Machine-learning estimates, not calculations

Compound, Theory, Separation work [J m⁻²]
MnGa(001) [P4/mmm]/YB12(100) [Fm-3m] stack, estimated r²SCAN+rVV10, 4.52